NbPdPt2 in Pmmn was studied in ML-DFT-r2SCAN, where its G-modulus equals 92 GPa.